At the ML-DFT-r2SCAN level, Sr2LaAg2Si2S in R-3m shows a mass density of 5.06 g/cm³. According to ML-DFT-r2SCAN, rhombohedral Ba5Ca7Ta8Co21Te37 in R-3m has a maximum phonon gap of 19 cm^-1. At the ML-DFT-r2SCAN level, Sc2TiO5 in I41/amd shows an IR intensity of the most intense mode of 3399 km/mol. According to ML-r2SCAN+rVV10, C26H31NO3 in P1 has a transverse sound velocity of 1.98 km/s.